Machine-learning estimates, not calculations

Task: estimate the ML-estimated r2SCAN+rVV10 result for a MgPd(110) (Pm3̄m)/Hf₃AlN(001) (Cmcm) junction.
Answer: work of separation W_sep 2.6 J/m²

Q: What does ML-estimated r2SCAN+rVV10 give for KBr(110) covered by Cu(111) (remark: this method failed a lab check: a work of adhesion's change between two substrates)?
A: The work of separation W_sep is 0.4 J/m².

Q: What does ML-estimated r2SCAN+rVV10 give for a Ta₂GaC(0001) (P6₃/mmc)/MgCu₂(110) (Fd3̄m) junction?
A: The work of separation W_sep is 3.9 J/m².

Q: What does ML-estimated r2SCAN+rVV10 give for a Cr₃C₂(001) (Pnma)/LiAlGe(110) (F4̄3m) junction (remark: this method failed a lab check: work of separation)?
A: The work of separation W_sep is 2.7 J/m².

Q: What does ML-estimated r2SCAN+rVV10 give for F-43m GaN(110) on Fm-3m Mg2Si(110)?
A: The work of separation W_sep is 2.3 J/m².

Q: What does ML-estimated r2SCAN+rVV10 give for a CsS(011) (Immm)/ScN(100) (Fm3̄m) junction?
A: The work of separation W_sep is 0.4 J/m².

Task: estimate the ML-estimated r2SCAN+rVV10 result for a TiAlN₂(110) (P4/mmm) [rock salt (100)]/PbS(111) (Fm3̄m) junction (remark: this method failed a lab check: work of separation).
Answer: work of separation W_sep 0.6 J/m²

Task: estimate the ML-estimated r2SCAN+rVV10 result for a Ti₂AlC(0001) (P6₃/mmc)/TaB₂(101̄2) (P6/mmm) junction.
Answer: work of separation W_sep 4.3 J/m²